Machine-learning estimates, not calculations

According to surrogate HSE06, interstitial N adjacent to substitutional Ta on the Hf site in polar orthorhombic HfO2 (remark: shallow levels aren't counted) has a transition level above valence band (-2/-3) of 5.43 eV.